At the ML-r²SCAN+rVV10 level, GeTe (Pnma) (temperature: 300) shows a direction-averaged phonon thermal conductivity of the isotopically pure crystal at 300 K from the Boltzmann transport equation with r2SCAN of 3.4 W/mK.